Rough figures, taken from calculations and perturbed at random

Task: estimate the approximate r2SCAN result for Si on interstitial sites [+4] in Al2O3 in C2/m (θ-phase) (remark: In r2SCAN a form with the displaced host atom further from the guest, or the host further rearranged, lies up to 0.2 eV below the lowest compact form).
Answer: migration barrier (along [0 1 0]) 1.42 eV

Task: estimate the approximate HSE06 result for S on O's site next to W on Hf's site in monoclinic HfO2 in P21/c (remark: a level of S_O–W_Hf may be missing).
Answer: binding energy of the pair in charge state -1 1.29 eV

Q: What does approximate HSE06 give for a complex of Ge on the Zr sublattice and Al on the Zr sublattice at nearest-neighbour separation in monoclinic ZrO2?
A: The binding energy with pair and constituents neutral is 0.79 eV.

Task: estimate the approximate HSE06 result for one Ga atom in place of a host Si atom adjacent to Ga on the Si sublattice in α-quartz SiO2.
Answer: transition level above valence band (-1/-2) 3.64 eV

Q: What does approximate HSE06 give for a nearest-neighbor pair of a vacancy on the W site and N substituting for S in 2H-WS2 in P63/mmc?
A: The binding energy of the complex formed via N_S(-1) + v_W(0) → N_S–v_W(-1) is 0.37 eV.

Task: estimate the approximate r2SCAN result for Hf_i carrying total charge 0 in 4H-SiC (remark: The lowest form's or the saddle's largest moves, in the smaller cell and then in HSE06, add up to over 0.8 Å, so HSE06's value is less sure).
Answer: migration energy (within the (0 0 1) plane) 1.94 eV

Q: What does approximate HSE06 give for a nearest-neighbor pair of titanium replacing a hafnium atom and substitutional lanthanum on the hafnium sublattice in HfZrO4 in Pc (an ordered alloy) (remark: the host may rearrange around La_Hf–Ti_Hf(+1); the host may rearrange around La_Hf–Ti_Hf(+2))?
A: The transition level above valence band (+2/+1) is 0.47 eV.

Task: estimate the approximate HSE06 result for nitrogen substituting for oxygen paired with zirconium replacing a gallium atom in β-Ga2O3.
Answer: binding energy (positive if they attract) (between neutral defects) 2.08 eV

Task: estimate the approximate HSE06 result for Zn on Sn's site next to interstitial H in rutile SnO2 in P42/mnm.
Answer: binding energy (positive if they attract) (between neutral defects) 3.09 eV

Task: estimate the approximate r2SCAN result for the +4 state of the Hf interstitial in wurtzite GaN (remark: In r2SCAN a form with the displaced host atom further from the guest, or the host further rearranged, lies up to 0.2 eV below the lowest compact form).
Answer: activation energy for migration (within the (0 0 1) plane) 1.86 eV

Task: estimate the approximate HSE06 result for C vacancy in diamond.
Answer: ε(-1/-2) referenced to the valence band edge 5.06 eV

Q: What does approximate HSE06 give for Mg occupying one B site paired with B occupying one N site at nearest-neighbour distance in h-BN?
A: The binding energy of the neutral pair is 3.33 eV.

Q: What does approximate HSE06 give for Hf at an In site next to a W atom occupying an In site in crystalline InGaZnO4, with Ga and Zn ordered in rows?
A: The equilibrium binding energy at the conduction band's bottom is -0.44 eV.

Q: What does approximate HSE06 give for a complex of substitutional fluorine on the oxygen sublattice and a Ge_Y substitution in cubic Y2O3?
A: The binding energy (positive if they attract) (F_O(0) + Ge_Y(-1) → F_O–Ge_Y(-1)) is 1.53 eV.